Within ML-RPBE, Ir₂Sc(211) surface (space group No. 140) is found to have an adsorption energy of H by RPBE of -0.73 eV.

Within ML-BEEF-vdW, on RPBE's structures, FeRu₂Rh₉(611) surface (space group No. 38) is found to have an adsorption energy of CO by BEEF-vdW of -1.92 eV.

ThSnGeOs₂(001) surface (space group No. 51) was studied in ML-RPBE, where its adsorption energy of H by RPBE equals -0.41 eV.

Zr₃Te₂S₄(10-10) surface (space group No. 156) was studied in ML-RPBE, where its adsorption energy of HCOO by RPBE equals -1.50 eV.

ZrAsS(011) surface (space group No. 71) was studied in ML-r2SCAN, where its adsorption energy of F by r2SCAN equals -0.49 eV.

Sc₆Au₅(121) surface (space group No. 71) was studied in ML-RPBE, where its adsorption energy of H by RPBE equals -0.67 eV.

Within ML-r2SCAN, Si₈Ga(301) surface (space group No. 139) is found to have an adsorption energy of HCOO by r2SCAN of -2.29 eV.

Nb₂IrTe₆(010) surface (space group No. 12) was studied in ML-RPBE, where its adsorption energy of H by RPBE equals -0.01 eV.

The (201) surface of RuV3C4 (space group Cmmm) was studied in ML-RPBE, where its adsorption energy of S by RPBE equals -0.69 eV.

The (151) surface of Ca8Mg2Pd (space group C2/m) was studied in an ML model of the study of adsorption in HSE06 (starting from r²SCAN's structures), where its adsorption energy of N by HSE06 equals -1.61 eV.

Co₄Sn₃As(01-12) surface (space group No. 146) was studied in ML-r2SCAN, where its adsorption energy of S by r2SCAN equals -1.35 eV.

Mn₂GaSi(111) surface (space group No. 12) was studied in ML-RPBE, where its adsorption energy of N by RPBE equals -0.14 eV.